Estimated by a model fitted to DFT

* Pm-3m ScAl3(100) on Fm-3m NaCl(110): estimated r2SCAN+rVV10 (remark: this method failed a lab check: work of separation) work per unit area to separate the interface into two free surfaces 0.46 J/m²
* ZrSi2(001) on an AgAlTe2(110) substrate: estimated r2SCAN+rVV10 (remark: this method failed a lab check: work of separation) work per unit area to separate the interface into two free surfaces 0.97 J/m²
* I-42d AgAlSe2(101) on I-42d AgInS2(101): estimated r2SCAN+rVV10 work per unit area to separate the interface into two free surfaces 0.87 J/m²
* Ta4N5(100) on a GdSb(100) substrate: estimated r2SCAN+rVV10 work per unit area to separate the interface into two free surfaces 2.13 J/m²
* F-43m InP(111)B on I222 Ag2BaSnSe4(010): estimated r2SCAN+rVV10 work per unit area to separate the interface into two free surfaces 0.8 J/m²
* Fddd BaAu2P4(001) on Fm-3m KF(100): estimated r2SCAN+rVV10 work per unit area to separate the interface into two free surfaces 0.23 J/m²
* SrSn(111) on a WP2(010) substrate: estimated r2SCAN+rVV10 work per unit area to separate the interface into two free surfaces 1.32 J/m²
* Sr3BiN(110) on an InSb(110) substrate: estimated r2SCAN+rVV10 work per unit area to separate the interface into two free surfaces 0.84 J/m²
* BaF2(110) on an InN(11-20) substrate: estimated r2SCAN+rVV10 work per unit area to separate the interface into two free surfaces 0.76 J/m²
* BaNb4O6(100) on a LaAsTe(001) substrate: estimated r2SCAN+rVV10 (remark: this method failed a lab check: work of separation) work per unit area to separate the interface into two free surfaces 2.06 J/m²
* Ni3S2(10-11) on a Ti3Al(0001) substrate: estimated r2SCAN+rVV10 work per unit area to separate the interface into two free surfaces 3.42 J/m²
* Pm-3m TiIr3(100) on P42/nmc ZrO2(100): estimated r2SCAN+rVV10 (remark: this method failed a lab check: work of separation) work per unit area to separate the interface into two free surfaces 2.2 J/m²